Please note that all values here are machine-learned estimates of the indicated method's results, not actual calculations or measurements. Some random noise has been added.

For reference, the ML-r²SCAN work of separation after relaxation for Sn (100) bonded to W-terminated W2B (001) (CuAl2 structure) with oxygen at 9.7 atoms per nm² in between (remark: not checked against measurements) is 0.39 J m-2.
The short answer is that the ML-r²SCAN segregation energy for silicon on the Ge sublattice at the interface of Ge (100) with an overlayer of TiO2 (remark: an idealized interface; a learned potential made the glass) is -2.11 eV.
Applied to interstitial cobalt at the boundary between Ge (111) and a film of WNi4 (remark: an idealized interface), ML-r²SCAN gives the segregation energy per atom (most stable interface position minus a position inside the semiconductor) as -2.0 eV.
What does ML-HSE06 give for the pairing energy (neutral pair from neutral constituents, > 0 is attractive) of chromium substituting for silicon neighboring carbon substituting for silicon in alpha-quartz silicon(IV) oxide (P3221)? about 1.32 eV.
The predicted binding energy (positive if they attract) (between neutral defects) for the Zn-Na pair (Zn_i–Na_Si) in zinc-blende Si0.5Ge0.5 (No. 216, ordered alloy structure), using ML-HSE06, is 4.07 eV.
The ML-HSE06 data give the association energy for neutral pair from neutral constituents (energy cost of separating the pair) for the S–Bi complex (S_C–Bi_C) in 4H-carborundum as 0.3 eV.
Note on interstitial S next to interstitial Zr in InGaZnO4 (P2/m, an ordered alloy): binding energy of the complex (energy released on pairing) for neutral defects with ML-HSE06 is about 2.83 eV.
In the case of the Y–vacancy complex (YZn–VZn) in ZnSe, the binding energy of the complex for neutral pair from neutral constituents (energy cost of separating the pair) from ML-HSE06 is 2.58 eV.
Note that the ML-r²SCAN interface segregation energy for WSi2 on SiGe (100) with selenium on a host lattice site at the interface (remark: an idealized interface) is about -1.9 eV.
With ML-HSE06, the E_bind (neutral pair from neutral constituents, isolated defects minus complex) for an interstitial vanadium atom neighboring a substitutional C impurity at the O site in ferroelectric orthorhombic hafnium oxide is 5.30 eV.
Within the ML-r²SCAN approximation, the best-site segregation energy for an extra nitrogen atom between lattice sites sitting between the Sc5Si3 film and the SiGe (100) surface (remark: an idealized interface) takes the value -2.8 eV.
For titanium at an interstitial site trapped by the vacancy-dopant cluster S3V in Ge, the trap binding energy (last interstitial only, all species neutral, positive if trapped) at the ML-HSE06 level of theory is 2.3 eV.
Turning to C on O's site next to vanadium on Sn's site in rutile SnO2 (P42/mnm), the ML-HSE06 Eb (neutral pair from neutral constituents, positive means attraction) amounts to 1.6 eV.
The binding energy (positive if they attract) (between neutral defects) that ML-HSE06 assigns to a pair made of Ta at an interstitial site and substitutional Ta in germanium (Ge) is about 1.93 eV.
ML-HSE06 sequential binding energy (energy with which the preformed neutral cluster holds one further neutral interstitial) for an interstitial tantalum atom held at a monovacancy with three Sn substituted in its first shell in diamond-cubic Ge (Fd-3m): 2.7 eV.
[ML-HSE06] The pairing energy for neutral pair from neutral constituents (energy cost of separating the pair) for a Bi_N-Nb_i pair in GaN (gallium(III) nitride) is 1.13 eV.
ML-HSE06 predicts the pairing energy (neutral pair from neutral constituents, energy cost of separating the pair) for the In_Ge-Au_Si associate in zinc-blende SiGe (atomically ordered alloy) to be 0.72 eV.
Note that the ML-HSE06 binding energy Eb (neutral pair from neutral constituents, > 0 is attractive) for the Cu_{Si}-Na_{Si} associate in zinc-blende Si0.5Ge0.5 (an ordered alloy) is 0.9 eV.
